Compound & Symmetry & Functional & Result \\
\hline
gunningite (ZnSO$_{4}$·H$_{2}$O) & - & ML-DFT (r2SCAN) & electronic part of the relative permittivity (ε$_{el}$) 2.69 \\
MgAl4TlSi2O12 & Pnma & ML-DFT (r2SCAN) & electronic part of the relative permittivity (ε$_{el}$) 3.44 \\
MgBaAsH & P3m1, trigonal & ML-hybrid DFT (HSE06) & electronic part of the relative permittivity (ε$_{el}$) 6.64 \\
Ba2InOsO6 & P21/c & ML-hybrid DFT (HSE06) & electronic part of the relative permittivity (ε$_{el}$) 4.83 \\
MgBeSi2N4 & I-4 & ML-DFT (r2SCAN) & electronic part of the relative permittivity (ε$_{el}$) 4.28 \\
Ba16Hf8Si7SnO48 & Fm-3m & ML-DFT (r2SCAN) & high-frequency dielectric constant ε$_{∞}$ (r2SCAN) 4.02 \\
Cs6In3As5 & Cmce & ML-DFT (r2SCAN) & high-frequency dielectric constant ε$_{∞}$ (r2SCAN) 6.55 \\
Bi2SnMnO6 & R3 & ML-hybrid DFT (HSE06) & electronic part of the relative permittivity (ε$_{el}$) 5.13 \\
Sb$_{2}$HgO$_{4}$ & C2/m, monoclinic & ML-hybrid DFT (HSE06) & electronic part of the relative permittivity (ε$_{el}$) 4.80 \\
GaHo$_{3}$CaS$_{7}$ & Pbca, orthorhombic & ML-hybrid DFT (HSE06) & electronic part of the relative permittivity (ε$_{el}$) 5.89 \\
HfTeSe4 & P2/m & ML-DFT (r2SCAN) & high-frequency dielectric constant ε$_{∞}$ (r2SCAN) 14.0 \\
Re$_{2}$Nd$_{4}$Sr$_{3}$Na$_{3}$As$_{3}$O$_{23}$ & I$\bar{4}$, tetragonal & ML-DFT (r2SCAN) & electronic part of the relative permittivity (ε$_{el}$) 4.04 \\
strontium trisulfide (SrS$_{3}$) & P$\bar{4}$2$_{1}$m, tetragonal & ML-DFT (r2SCAN) & electronic part of the relative permittivity (ε$_{el}$) 5.63 \\
ordered Hg$_{0.25}$Zn$_{0.75}$Te & P$\bar{4}$3m, cubic & ML-hybrid DFT (HSE06) & electronic part of the relative permittivity (ε$_{el}$) 8.2 \\
AlCdLiTe$_{3}$ & C222$_{1}$, orthorhombic & ML-DFT (r2SCAN) & electronic part of the relative permittivity (ε$_{el}$) 6.17 \\
Ba3Sr2Sn2N6 & P21 & ML-hybrid DFT (HSE06) & electronic part of the relative permittivity (ε$_{el}$) 5.54 \\
SiCN$_{2}$ & Pmn2$_{1}$, orthorhombic & ML-DFT (r2SCAN) & electronic part of the relative permittivity (ε$_{el}$) 5.45 \\
Ca2MgAsP & Cmc21 & ML-hybrid DFT (HSE06) & electronic part of the relative permittivity (ε$_{el}$) 7.29 \\
bismuth metasilicate (Bi$_{2}$SiO$_{5}$) & Pnma, orthorhombic & ML-DFT (r2SCAN) & electronic part of the relative permittivity (ε$_{el}$) 4.62 \\
ZrHf$_{15}$Y$_{16}$O$_{56}$ & R$\bar{3}$m, rhombohedral & ML-DFT (r2SCAN) & electronic part of the relative permittivity (ε$_{el}$) 4.31 \\
Mo$_{2}$VSe$_{4}$ & C2/m, monoclinic & ML-r2SCAN+U and HSE06 & electronic part of the relative permittivity (ε$_{el}$) 13.0 \\
Sm$_{3}$NdPr$_{4}$O$_{12}$ & Pnma, orthorhombic & ML-DFT (r2SCAN) & high-frequency dielectric constant ε$_{∞}$ (r2SCAN) 4.26 \\
KScCl2F2 & P4/mmm & ML-hybrid DFT (HSE06) & electronic part of the relative permittivity (ε$_{el}$) 2.46 \\
ZrCaRb$_{2}$S$_{4}$ & I$\bar{4}$2m, tetragonal & ML-DFT (r2SCAN) & high-frequency dielectric constant ε$_{∞}$ (r2SCAN) 3.73 \\
Zn8SSe7 & F-43m & ML-hybrid DFT (HSE06) & electronic part of the relative permittivity (ε$_{el}$) 5.97 \\
C$_{6}$H$_{12}$F$_{6}$N$_{2}$OSi & P$\bar{1}$, triclinic & ML-hybrid DFT (HSE06) & electronic part of the relative permittivity (ε$_{el}$) 2.20 \\
As2TeSe2 & R3m & ML-r2SCAN and r2SCAN+rVV10 & electronic part of the relative permittivity (ε$_{el}$) 30.6 \\
TlLi$_{5}$O$_{4}$ & Pmmn, orthorhombic & ML-r2SCANh & electronic part of the relative permittivity (ε$_{el}$) 3.39 \\
Sn$_{3}$Ti$_{4}$Pb$_{7}$O$_{21}$ & R3, rhombohedral & ML-DFT (r2SCAN) & high-frequency dielectric constant ε$_{∞}$ (r2SCAN) 6.07 \\
Li2SO3 & P-3m1 & ML-DFT (r2SCAN) & electronic part of the relative permittivity (ε$_{el}$) 2.62 \\
ZrLa$_{2}$SrBaO$_{9}$ & R$\bar{3}$m, rhombohedral & ML-DFT (r2SCAN) & electronic part of the relative permittivity (ε$_{el}$) 4.14 \\
InSiSe3 & P-31m & ML-r2SCAN and r2SCAN+rVV10 & electronic part of the relative permittivity (ε$_{el}$) 7.63 \\